Machine-learning estimates:

AlAsP (43.75% P)/InAlP (56.25% In) heterostructure on GaAs(110); ML-HSE06+SOC (remark: this method failed a lab check); Ev(first layer) - Ev(second layer): 0.0 eV
tetragonal AcCaH5 in No. 123; ML-PBEsol; bulk modulus: 57 GPa
tetragonal Cr4O5 in No. 137; ML-r2SCAN; orientation-averaged linear expansion coefficient α(300 K): 7 10⁻⁶/K
V2B3 on an AlGaN2 (0001) substrate; ML-r2SCAN with HSE06 band edges (remark: this method failed a lab check); barrier height ΦBn: 2.0 eV
monoclinic In7PrSe20 in No. 8; ML-r2SCAN+rVV10; effective mass (holes): 1.6 m_e
rhombohedral barium hexafluorotitanate in No. 166, S incorporated on the F sublattice, Δμ at the growth limit of lowest defect ΔHf; ML-r2SCAN with HSE06 band edges (remark: further charges may be stable); E_form (EF at midgap): 2.1 eV
CuZn (110) coating on Mg-terminated cubic perovskite-structured KMgF3 (001); ML-r2SCAN+rVV10 with HSE06 band edges; barrier height ΦBn: 4.8 eV
amorphous SiO2/HfO2 with an oxide layer of 50% C and 50% Dy; ML-r2SCAN (remark: a learned potential made the glass; this method failed a lab check; the HfO2 is largely crystalline); threshold-voltage change (ΔVTH): -0.40 V
cubic Zn7Ru9Sb8(311) in No. 225; ML-RPBE; RPBE adsorption energy of S: -1.6 eV
orthorhombic La2SrO4(130) in No. 63; ML-r2SCAN; ΔE_ads(NH3) at the r²SCAN level: -0.8 eV
amorphous SiO2/HfO2 with a mixed-oxide dipole layer (75% C, 25% Ti); ML-r2SCAN (remark: a learned potential made the glass; this method failed a lab check; the HfO2 is largely crystalline); threshold-voltage change (ΔVTH): -0.41 V
monoclinic MoLu2K3O8 in No. 5; ML-r2SCAN and PBEsol+U; static k value: 14